Calculated results with some random noise added

m-ZrO2, N on O's site next to interstitial F / approximate HSE06 (remark: N_O–F_i(+6) can rearrange into a lower defect; the host may rearrange around N_O–F_i(+6); N_O–F_i(+6) may not be converged; N_O–F_i(+4) can rearrange into a lower defect; the host may rearrange around N_O–F_i(+4); N_O–F_i can rearrange into a lower defect) / +6/+4 ionization level above the VBM 1.04 eV